Estimated by a model fitted to DFT

A Sr$_{\mathrm{Hf}}$-Mn$_{\mathrm{i}}$ pair in monoclinic HfO$_2$ (space group P2$_1$/c, #14) was studied in estimated HSE06 hybrid DFT (remark: shallow levels aren't counted), where its ε(+1/0) − E$_v$ equals 2.51 eV.